compound; space group; theory; remark; result
CuAlO2(01−12) with a Na(110) overlayer; -; ML-r2SCAN+rVV10 with HSE06 band edges; -; electron barrier 0.85 eV
orthorhombic Sc4Mn4Si5Mo3C3; Cmcm, orthorhombic; ML-r2SCAN; -; resistivity at 300 K 122 μΩ cm
monoclinic Al2MgSiO6; C2/m, monoclinic; ML-r2SCAN+U; without LO-TO splitting; highest zone-center phonon 953 cm-1
cubic GaTaRu2 (311) surface; Fm-3m, cubic; ML-r2SCAN+rVV10; -; work function 4.07 eV
orthorhombic N5VRh6; Immm, orthorhombic; ML-r2SCAN; -; plasma frequency 3.86 eV
CaZr deposited on amorphous ZrO2; -; ML-r2SCAN; "a learned potential made the glass; this method failed a lab check"; effective work function 3.57 eV
TiRe–H-terminated diamond(111) interface; -; ML-r2SCAN; -; interface energy 1.29 J/m²
scheelite TaGdO4; -; ML-r2SCAN and HSE06; -; static dielectric constant 18.3